The numbers that follow are not calculations or measurements: all are machine-learned estimates of what the specified method would give. Some random noise has been added.

At the ML-DFT-HSE06 level, the binding energy (positive if they attract) (between neutral defects) for Fe on Ge's site next to Nb on Ge's site in diamond-cubic Ge (Fd-3m) is about 2.2 eV.
Modelling the Co interstitial added to a single SeV defect in diamond-cubic germanium (Fd-3m) with ML-DFT-HSE06, one finds that the attachment energy (one extra neutral interstitial joining a neutral cluster, positive if bound) is 3.05 eV.
Applied to an O–Sc defect pair (O_{Si}–Sc_{i}) in zinc-blende SiGe (ordered alloy structure), ML-DFT-HSE06 gives the complex binding energy (energy released on pairing) for neutral defects as 2.7 eV.
According to ML-DFT-HSE06, the E_b (positive means attraction) for neutral pair from neutral constituents for a F–Sc defect pair (F_{i}–Sc_{Si}) in silicon-I equals about 1.6 eV.
Modelling one Zn atom in an interstitial position added to a monovacancy with two Sn substituted in its first shell in elemental silicon (Si) with ML-DFT-HSE06, one finds that the trapping energy (energy released when the neutral cluster binds one more neutral interstitial) is 3.8 eV.
